According to an ML model of a dielectric-dependent hybrid + SOC, the junction between KTaO₃ and NaSbO₃, strained to Sr₀.₅Pb₀.₅SnO₃ (001) (remark: this method failed a lab check) has a conduction band offset Ec(NaSbO₃) − Ec(KTaO₃) of -1.38 eV.

At the ML model of a dielectric-dependent hybrid + SOC level, β-Y0.5Al1.5O3/β-AlIn0.5Ga0.5O3 on β-AlGaO3(−201) (remark: this method failed a lab check) shows a conduction band offset Ec(β-AlIn₀.₅Ga₀.₅O₃) − Ec(β-Y₀.₅Al₁.₅O₃) of -1.60 eV.

At the ML model of a dielectric-dependent hybrid + SOC level, β-In0.25Ga1.75O3/β-Al1.25In0.25Ga0.5O3 on β-Al1.5In0.5O3(010) (remark: this method failed a lab check) shows a conduction band offset Ec(β-Al₁.₂₅In₀.₂₅Ga₀.₅O₃) − Ec(β-In₀.₂₅Ga₁.₇₅O₃) of 0.99 eV.

At the ML model of a dielectric-dependent hybrid + SOC level, SrSnS3/CaHfO3 on La0.5Bi0.5InO3(001) (remark: this method failed a lab check) shows a conduction band offset Ec(CaHfO₃) − Ec(SrSnS₃) of 2.88 eV.

At the ML model of a dielectric-dependent hybrid + SOC level, the junction between PbSnO₃ and Sr₀.₅Pb₀.₅Hf₀.₇₅Ti₀.₂₅O₃, strained to SrZrO₃ (001) (remark: this method failed a lab check) shows a conduction band offset Ec(Sr₀.₅Pb₀.₅Hf₀.₇₅Ti₀.₂₅O₃) − Ec(PbSnO₃) of 0.79 eV.

According to an ML model of a dielectric-dependent hybrid + SOC, La0.5Y0.5ScO3/LaAl0.5Sc0.5O3 on SrTiO3(001) (remark: this method failed a lab check) has a conduction band offset Ec(LaAl₀.₅Sc₀.₅O₃) − Ec(La₀.₅Y₀.₅ScO₃) of -0.06 eV.

At the ML model of a dielectric-dependent hybrid + SOC level, Ba0.5Pb0.5Hf0.25Ti0.75O3/BiSc0.75In0.25O3 on KTaO3(001) (remark: this method failed a lab check) shows a conduction band offset Ec(BiSc₀.₇₅In₀.₂₅O₃) − Ec(Ba₀.₅Pb₀.₅Hf₀.₂₅Ti₀.₇₅O₃) of 1.10 eV.

According to an ML model of a dielectric-dependent hybrid + SOC, the junction between β-(Al₀.₃₇₅Ga₀.₆₂₅)₂O₃ and β-(In₀.₁₂₅Ga₀.₈₇₅)₂O₃, strained to β-Al₁.₂₅Ga₀.₇₅O₃ (001) (remark: this method failed a lab check) has a conduction band offset Ec(β-In₀.₂₅Ga₁.₇₅O₃) − Ec(β-Al₀.₇₅Ga₁.₂₅O₃) of -0.96 eV.